# Learned estimates of DFT results for real and hypothetical materials

Cs<sub>3</sub>NpCl<sub>6</sub> in C2/m by ML-r2SCAN+rVV10 → hole DOS mass m<sub>dh</sub> 18 m₀
MgCo<sub>2</sub>Br<sub>6</sub> in R-3 by ML-r2SCAN+U → hole DOS mass m<sub>dh</sub> 7 m₀
Hg<sub>3</sub>TeSe<sub>2</sub> in C2 by ML-r2SCAN → hole DOS mass m<sub>dh</sub> 1.1 m₀
Zn<sub>7</sub>Al<sub>22</sub>O<sub>40</sub> in P1 by ML-r2SCAN → hole DOS mass m<sub>dh</sub> 8 m₀
CsCuSnSe<sub>3</sub> in Cc by ML-HSE06 + SOC → hole DOS mass m<sub>dh</sub> 2.6 m₀
Zn<sub>5</sub>InBr<sub>8</sub>N<sub>6</sub>F<sub>6</sub> in P-1 by ML-r2SCAN+rVV10 → hole DOS mass m<sub>dh</sub> 7 m₀
Mg<sub>5</sub>NbN<sub>5</sub> in Pbcm by ML-r2SCAN → hole DOS mass m<sub>dh</sub> 3.9 m₀
ScBiSe<sub>3</sub> in P2<sub>1</sub>/m by ML-r2SCAN+rVV10 → hole DOS mass m<sub>dh</sub> 1.0 m₀
EuY<sub>2</sub>VO<sub>6</sub> in P1 by ML-r2SCAN+U → hole DOS mass m<sub>dh</sub> 15 m₀
KCa<sub>2</sub>Ni<sub>2</sub>F<sub>9</sub> in C2/c by ML-r2SCAN+U → hole DOS mass m<sub>dh</sub> 17 m₀
C<sub>16</sub>H<sub>17</sub>NGe in I4<sub>1</sub>22 by ML-r2SCAN+rVV10 → hole DOS mass m<sub>dh</sub> 9 m₀
RbCd<sub>2</sub>Cl<sub>5</sub> in Cmcm by ML-r2SCAN+rVV10 → hole DOS mass m<sub>dh</sub> 5 m₀
BaTbFe2O5 in Pmma by ML-r2SCAN+U → hole DOS mass m<sub>dh</sub> 13 m₀
Cs3Tl5Br8 in R-3m by ML-r2SCAN+rVV10 → hole DOS mass m<sub>dh</sub> 1.3 m₀
Y<sub>2</sub>B<sub>4</sub>Se<sub>9</sub> in P-3c1 by ML-r2SCAN+rVV10 → hole DOS mass m<sub>dh</sub> 1.6 m₀
Rb<sub>2</sub>PtTeSe in Imm2 by ML-r2SCAN+rVV10 → hole DOS mass m<sub>dh</sub> 2.6 m₀
Y<sub>2</sub>O<sub>2</sub>(CO<sub>3</sub>) (yttrium oxycarbonate) in C2/c by ML-r2SCAN → hole DOS mass m<sub>dh</sub> 5 m₀
RbZnCdSe<sub>2</sub> in Cmme by ML-r2SCAN+rVV10 → hole DOS mass m<sub>dh</sub> 2.5 m₀
MnV<sub>3</sub>O<sub>8</sub> in C2 by ML-r2SCAN+U → hole DOS mass m<sub>dh</sub> 6 m₀
LuTe<sub>3</sub>O<sub>7</sub>Cl in P2<sub>1</sub>/c by ML-r2SCAN+U → hole DOS mass m<sub>dh</sub> 4 m₀
ordered CsI<sub>0.2</sub>Cl<sub>0.8</sub> in Immm by ML-r2SCAN+rVV10 → hole DOS mass m<sub>dh</sub> 6 m₀
LaPu<sub>2</sub>ScH<sub>4</sub>Se<sub>4</sub> in Cm by ML-r2SCAN → hole DOS mass m<sub>dh</sub> 6 m₀
Rb<sub>5</sub>U<sub>2</sub>O<sub>4</sub>Cl<sub>9</sub> in P2<sub>1</sub> by ML-r2SCAN → hole DOS mass m<sub>dh</sub> 12 m₀
RbBi<sub>2</sub>Cl<sub>7</sub> in P-1 by ML-r2SCAN+rVV10 → hole DOS mass m<sub>dh</sub> 5 m₀
In<sub>2</sub>RuBr<sub>8</sub> in C2/m by ML-r2SCAN+rVV10 → hole DOS mass m<sub>dh</sub> 9 m₀
Sn<sub>3</sub>ZnNb<sub>2</sub>O<sub>9</sub> in P1 by ML-r2SCAN → hole DOS mass m<sub>dh</sub> 2.0 m₀
Ca<sub>4</sub>Ni<sub>3</sub>MnO<sub>8</sub> in C2/m by ML-r2SCAN+U → hole DOS mass m<sub>dh</sub> 6 m₀
BaNb<sub>2</sub>O<sub>3</sub>(PO<sub>4</sub>)<sub>2</sub> in R-3c by ML-r2SCAN → hole DOS mass m<sub>dh</sub> 7 m₀
Ba<sub>2</sub>SiSe<sub>3</sub>S in P2<sub>1</sub>/m by ML-r2SCAN+rVV10 → hole DOS mass m<sub>dh</sub> 1.7 m₀
Rb<sub>2</sub>La<sub>2</sub>O(BO<sub>3</sub>)<sub>2</sub> in P2<sub>1</sub>/c by ML-r2SCAN → hole DOS mass m<sub>dh</sub> 10 m₀
C<sub>24</sub>H<sub>18</sub>As<sub>6</sub>O<sub>2</sub> in P-1 by ML-r2SCAN+rVV10 → hole DOS mass m<sub>dh</sub> 6 m₀
Li<sub>2</sub>AlGaH<sub>24</sub>C<sub>8</sub> in Pc by ML-r2SCAN+rVV10 → hole DOS mass m<sub>dh</sub> 11 m₀